Properties predicted by machine learning (not first-principles results).

ML-r2SCAN run on Ca4P6N12S (I-43m) (remark: without LO-TO splitting) finished: highest-frequency Γ mode without LO–TO splitting = 1207 1/cm
ML-r2SCAN run on LaCu5 (P6/mmm) (remark: without LO-TO splitting) finished: highest-frequency Γ mode without LO–TO splitting = 245 1/cm
ML-r2SCAN+U run on Li4Cr3FeS4O16F4 (P2_1/c) (remark: without LO-TO splitting) finished: highest-frequency Γ mode without LO–TO splitting = 1245 1/cm
ML-r2SCAN+rVV10 run on CsPbI3 (cesium lead triiodide) (Pnma) (remark: without LO-TO splitting) finished: highest-frequency Γ mode without LO–TO splitting = 125 1/cm